Machine-learning estimates, not calculations

| Formula | Space group | Case | Method | Remark | Result |
|---|---|---|---|---|---|
| yttrium fluoride (YF₃) | Pnma | lanthanum diffusing interstitially, orthorhombic, +3 charge state | ML-predicted HSE06 hybrid DFT | - | migration barrier 2.02 eV |
| Si2N2O | Cmc21 | In on Si's site next to Y on Si's site | estimated HSE06 hybrid DFT | - | binding energy (positive if they attract) (In_Si(-1) + Y_Si(-1) → In_Si–Y_Si(-2)) -0.75 eV |
| gallium nitride (GaN) | - | nearest-neighbor Hf_Ga–P_N pair | estimated HSE06 hybrid DFT | - | binding energy (positive if they attract) (Hf_Ga(+1) + P_N(0) → Hf_Ga–P_N(+1)) -0.22 eV |
| 4H-silicon carbide | P6₃mc | nearest-neighbor Ge_Si–Kᵢ pair | surrogate HSE06 hybrid DFT | - | binding energy (positive if they attract) (between neutral defects) 0.07 eV |
| aluminum (Al) | - | iodine–vacancy pair moving on the aluminum sublattice | estimated r2SCAN meta-GGA | - | migration barrier 1.09 eV |
| bixbyite indium oxide | - | nearest-neighbor As_O–N_O pair | ML-predicted HSE06 hybrid DFT | - | binding energy (positive if they attract) (As_O(+1) + N_O(+1) → As_O–N_O(+2)) 2.61 eV |
| diamond cubic Si | Fd-3m | interstitial Li next to interstitial Si | ML-estimated HSE06 hybrid DFT | - | binding energy (positive if they attract) (Li_i(+1) + Si_i(-1) + e⁻ → Li_i–Si_i(-1)) 1.42 eV |
| zircon-type ZrSiO₄ | - | nearest-neighbor Ta_Si–Liᵢ pair | ML-estimated HSE06 hybrid DFT | - | binding energy (positive if they attract) (Ta_Si(+1) + Li_i(+1) → Ta_Si–Li_i(+2)) -0.18 eV |
| monoclinic hafnium oxide | - | nearest-neighbor Nᵢ–Nᵢ pair | surrogate HSE06 hybrid DFT | - | binding energy (positive if they attract) (between neutral defects) 1.87 eV |
| tantalum nitride (TaN) | P-6m2 | nickel–vacancy pair moving on the nitrogen sublattice, WC-type | ML-r2SCAN meta-GGA | - | migration barrier 4.55 eV |
| hexagonal lanthanum oxide | P-3m1 | nearest-neighbor C_La–Cl_O pair | ML-estimated HSE06 hybrid DFT | shallow levels aren't counted | transition level above valence band (+4/+2) 0.56 eV |
| wurtzite AlN | P63mc | In on Al's site next to S on N's site | ML-estimated HSE06 hybrid DFT | - | binding energy (positive if they attract) (In_Al(0) + S_N(0) + e⁻ → In_Al–S_N(-1)) 0.3 eV |
| α-Al2O3 | R-3c | Li on Al's site next to a vacancy of Al | ML-estimated HSE06 hybrid DFT | - | binding energy (positive if they attract) (Li_Al(-1) + v_Al(0) → Li_Al–v_Al(-1)) 1.03 eV |
| alpha-quartz SiO2 | P3221 | Ca on Si's site next to interstitial Li | ML-estimated HSE06 hybrid DFT | - | binding energy (positive if they attract) (Ca_Si(-1) + Li_i(+1) → Ca_Si–Li_i(0)) 1.92 eV |
| C | Fd-3m | In on C's site next to interstitial C | ML-predicted HSE06 hybrid DFT | - | binding energy (positive if they attract) (Fermi level at the valence band's top) 4.07 eV |
| zinc-blende Si₀.₅Ge₀.₅ | - | nearest-neighbor Na_Si–Coᵢ pair, an ordered alloy | ML-predicted HSE06 hybrid DFT | - | binding energy (positive if they attract) (Na_Si(-1) + Co_i(+1) → Na_Si–Co_i(0)) 0.95 eV |
| monoclinic zirconia | - | nearest-neighbor Cl_O–Nb_Zr pair | ML-HSE06 hybrid DFT | - | binding energy (positive if they attract) (Cl_O(-1) + Nb_Zr(-1) → Cl_O–Nb_Zr(-2)) 0.53 eV |
| rutile tin dioxide | P4₂/mnm | nearest-neighbor Ba_Sn–Ca_Sn pair | ML-HSE06 hybrid DFT | - | binding energy (positive if they attract) (Ba_Sn(0) + Ca_Sn(-1) → Ba_Sn–Ca_Sn(-1)) 1.58 eV |
| cadmium telluride (CdTe) | - | nearest-neighbor N_Te–Liᵢ pair | ML-HSE06 hybrid DFT | - | binding energy (positive if they attract) (N_Te(-1) + Li_i(+1) → N_Te–Li_i(0)) 0.48 eV |
| monoclinic gallium oxide | - | nearest-neighbor Sn_Ga–Ta_Ga pair | ML-predicted HSE06 hybrid DFT | - | binding energy (positive if they attract) (Sn_Ga(+1) + Ta_Ga(+2) → Sn_Ga–Ta_Ga(+3)) -0.68 eV |
| gallium phosphide (GaP) | - | nearest-neighbor Ge_Ga–Cᵢ pair | surrogate HSE06 hybrid DFT | - | binding energy (positive if they attract) (Ge_Ga(+1) + C_i(+1) → Ge_Ga–C_i(+2)) -0.3 eV |
| rutile TiO2 | P42/mnm | interstitial C next to interstitial Li | ML-estimated HSE06 hybrid DFT | shallow levels aren't counted | transition level above valence band (+2/+1) 2.54 eV |
| zirconium nitride (ZrN) | Fm-3m | potassium–vacancy pair moving on the zirconium sublattice, rock-salt | ML-r2SCAN meta-GGA | - | migration barrier 3.7 eV |
| CaF2 | Fm-3m | As migration by the interstitial mechanism, fluorite-type, charge +1 | surrogate r2SCAN meta-GGA | - | migration barrier 1.24 eV |
| IGZO (InGaZnO₄) | P2/m | nearest-neighbor Ge_In–Va_O pair, an ordered alloy | surrogate HSE06 hybrid DFT | - | binding energy (positive if they attract) (Fermi level at the conduction band's bottom) -0.01 eV |
| molybdenite (molybdenum disulfide) | P6₃/mmc | nearest-neighbor Ta_Mo–Nᵢ pair | ML-estimated HSE06 hybrid DFT | - | binding energy (positive if they attract) (Ta_Mo(-1) + N_i(0) → Ta_Mo–N_i(-1)) 0.21 eV |
| cubic yttrium oxide | Ia-3 | nearest-neighbor Zn_Y–Liᵢ pair | ML-predicted HSE06 hybrid DFT | shallow levels aren't counted | transition level above valence band (+1/0) 0.8 eV |
| GeO2 | P3121 | C migration by the vacancy mechanism, α-quartz, on O's site, paired with a vacancy of O, charge -2 | ML-predicted HSE06 hybrid DFT | - | migration barrier 3.7 eV |
| beta-silicon nitride | P6₃/m | nearest-neighbor Li_Si–Si_N pair | surrogate HSE06 hybrid DFT | shallow levels aren't counted | transition level below conduction band (0/-1) 2.46 eV |
| zinc-blende GaAs | F-43m | Na on Ga's site next to interstitial Cl | surrogate HSE06 hybrid DFT | - | binding energy (positive if they attract) (Na_Ga(0) + Cl_i(+1) → Na_Ga–Cl_i(+1)) 0.98 eV |
| germanium (Ge) | - | hafnium diffusing interstitially, neutral | surrogate r2SCAN meta-GGA | - | migration barrier 1.72 eV |
| tetragonal strontium titanate | I4/mcm | nearest-neighbor Ge_Ti–Ti_Sr pair | estimated HSE06 hybrid DFT | shallow levels aren't counted | transition level above valence band (+1/0) 3.24 eV |